ML-r²SCAN+D4 gives GdAsO3 (R-3) a formation energy of -2.54 eV per atom. ML-HSE06 with spin-orbit coupling where it matters, over all directions gives strontium calcium oxide (SrCa2O3) (Immm) a mean electron effective mass of 0.54 electron masses. ML-DFT-r2SCAN predicts that the a-SiO2/a-HfO2 interface with VO_x interlayer (remark: a learned potential made the glass; this method failed a lab check; the HfO2 is largely crystalline) has a threshold shift of -0.233 V. ML-r²SCAN+rVV10 gives SnP2O6 (R3) (remark: without LO-TO splitting) a highest zone-center phonon frequency of 1222 cm⁻¹. ML-DFT-r2SCAN gives barium platinum magnesium germanide (BaPt4Mg2Ge4) (I-42m) an estimated band gap of 0.00 eV. ML-r²SCAN+U predicts that Ca2CoMoO6 (P21/c) has a mean linear thermal expansion at 300 K of 10.0 ppm/K. ML-r²SCAN+rVV10 gives Be2HgTe2S (Cmc21) a formation energy of -0.49 eV per atom. ML-r²SCAN with HSE06's shift predicts that Hf0.43Al0.32Sr0.13Si0.12O0.909N0.534 glass (remark: a learned potential made the glass; this method failed a lab check) has an estimated Tauc gap of 3.93 eV. an ML model of the study of a defect (r²SCAN+rVV10, against HSE06's band edges) predicts that an interstitial H atom (H_i) in GaBe2HgCuTe5 (C2221) (remark: further charges may be stable) has a defect's formation energy in mid-gap, under the growth that favours it of 1.64 eV. ML-r²SCAN+rVV10 with HSE06 band edges predicts that Tl(0001) bonded to corundum-structured Al2O3(01−12) has an electron barrier of 3.73 eV. ML-DFT-r2SCAN gives the (201) surface of U2Ru5Ga (Pbam) a work function of 3.95 eV. ML-DFT-r2SCAN gives the Os impurity in Au at T = 600 K a free energy of segregation to grain boundaries of -0.10 eV. ML-r²SCAN+U predicts that potassium manganese oxide (K3MnO4) (P213) (300 K) has an isotopically pure lattice thermal conductivity of 0.82 W/(m K). ML-r²SCAN with HSE06 band edges gives Ba on the F site (BaF) in BaClF (P4/nmm) (remark: further charges may be stable) a transition level above valence band (0/-1) of 6.01 eV. ML-DFT-r2SCAN predicts that the (10-10) surface plane of calcium lead oxide (Ca2PbO4) (P-62m) (from the bulk band edges) has an ionization potential of 6.31 eV. ML-DFT-r2SCAN predicts that the Se(01-15) surface (R-3m) has a surface energy of 0.07 J/m².